Surrogate-model predictions

Q: What does ML-HSE06 give for a vacancy of O next to interstitial Ni in monoclinic HfO2 (space group P21/c)?
A: The binding energy Eb (> 0 is attractive) for (Va_O-Ni_i)^+3 from Va_O^+2 + Ni_i^+1 is 0.02 eV.

Q: What does ML-HSE06 give for the complex formed by C on the Si site and a Te-on-Si substitution in 4H-silicon carbide (space group P63mc) (remark: shallow levels aren't counted)?
A: The (+1/0) defect level above the top of the valence band is 2.18 eV.